Surrogate-model predictions

Bi on the Si site paired with a Si vacancy with charge +1 in SiC (3C) was studied in surrogate r2SCAN, where its migration barrier equals 6.42 eV.

Within estimated r2SCAN, the -3 state of N interstitial in HfO2 [P21/c] (monoclinic) is found to have an energy barrier for diffusion (excluding formation) of 2.33 eV.

Within estimated r2SCAN, Cu in interstitial configuration, q = 0 in α-Al2O3 is found to have an energy barrier for diffusion (excluding formation) of 1.45 eV.

Within surrogate r2SCAN, the 0 state of interstitial Ta in Ge (diamond-cubic) is found to have a migration enthalpy of 1.78 eV.

Within ML-r2SCAN, Fe hopping via vacancies in ZnTe [F-43m] (zinc-blende, on Zn's site, paired with a vacancy of Zn, charge -1) is found to have a diffusion barrier of 1.23 eV.